According to ML-DFT-r2SCAN, Hf11SnN16 in P-4 has an elastic constant (C11) of 386 GPa. At the ML-DFT-HSE06 level, a calcium-for-lithium substitution (CaLi) in YLiTe2 in P2_12_12_1 (remark: further charges may be stable) shows a transition level below conduction band (+1/0) of 0.0 eV. At the ML-DFT-r2SCAN level, Hf5Mg10Ag3 in Fmmm shows a cohesive energy of 3.2 eV/atom. According to ML-DFT-r2SCAN, NiTa3S6 in P-1 has an elastic constant (C12) of 48 GPa.